{"formula": "ReRh on amorphous HfO2", "xc": "ML-r²SCAN", "remark": "a learned potential made the glass", "rigid work of separation [J m-2]": 1.93}
{"formula": "largely disordered Ni3Hf on amorphous HfO2 with 4.5 O/nm² between them", "xc": "ML-r²SCAN", "remark": "a learned potential made the glass", "rigid work of separation [J m-2]": 3.91}
{"formula": "crystalline Zr3Nb on amorphous HfO2", "xc": "ML-r²SCAN", "remark": "a learned potential made the glass", "rigid work of separation [J m-2]": 3.83}
{"formula": "largely disordered LaMo on amorphous HfO2 with 2 O/nm² between them", "xc": "ML-r²SCAN", "remark": "a learned potential made the glass", "rigid work of separation [J m-2]": 3.50}
{"formula": "Sn3Ca on SiO2", "xc": "ML-r²SCAN", "remark": "a learned potential made the glass", "rigid work of separation [J m-2]": 0.98}
{"formula": "crystalline NbZrN2 on SiO2", "xc": "ML-r²SCAN", "remark": "a learned potential made the glass", "rigid work of separation [J m-2]": 0.79}
{"formula": "Ca3Mo on Al2O3, with 7 O/nm² at the interface", "xc": "ML-r²SCAN", "remark": "a learned potential made the glass", "rigid work of separation [J m-2]": 2.38}
{"formula": "Ir3Mg on amorphous ZrO2 with 7 O/nm² between them", "xc": "ML-r²SCAN", "remark": "a learned potential made the glass", "rigid work of separation [J m-2]": 3.52}
{"formula": "Mo3Sn on ZrO2, with 4.5 O/nm² at the interface", "xc": "ML-r²SCAN", "remark": "a learned potential made the glass", "rigid work of separation [J m-2]": 2.51}
{"formula": "Mn3Pt on amorphous ZrO2", "xc": "ML-r²SCAN", "remark": "a learned potential made the glass", "rigid work of separation [J m-2]": 2.43}
{"formula": "largely disordered Zr3Y on amorphous HfO2", "xc": "ML-r²SCAN", "remark": "a learned potential made the glass", "rigid work of separation [J m-2]": 4.08}
{"formula": "crystalline AlC on Al2O3, with 2 O/nm² at the interface", "xc": "ML-r²SCAN", "remark": "a learned potential made the glass", "rigid work of separation [J m-2]": 2.73}
{"formula": "GaLa on HfO2", "xc": "ML-r²SCAN", "remark": "a learned potential made the glass", "rigid work of separation [J m-2]": 2.77}
{"formula": "largely disordered Ru3Al on amorphous ZrO2", "xc": "ML-r²SCAN", "remark": "a learned potential made the glass", "rigid work of separation [J m-2]": 2.32}
{"formula": "Lu3Ta on amorphous HfSiO4", "xc": "ML-r²SCAN", "remark": "a learned potential made the glass", "rigid work of separation [J m-2]": 3.29}
{"formula": "Tc3Ni on ZrO2", "xc": "ML-r²SCAN", "remark": "a learned potential made the glass", "rigid work of separation [J m-2]": 2.49}